Estimates from a network trained on simulations for materials that may not exist (not simulated directly).

We ran ML-r²SCAN on NaLa4CuO8 (sodium lanthanum copper oxide) [Cmmm, #65] and found that its effective hole mass along the crystallographic c axis is 2.3 mₑ.
We ran ML-r²SCAN on Cu2(OH)3F [Pnma, #62] and found that its effective hole mass along the crystallographic c axis is 6 mₑ.
When Cs2TeS4 [C2/m, #12] is calculated with ML-r²SCAN+rVV10, the effective hole mass along the crystallographic c axis is 1.0 mₑ.
We ran ML-r²SCAN on SnGe2Si [I-42d, #122] and found that its effective hole mass along the crystallographic c axis is 0.22 mₑ.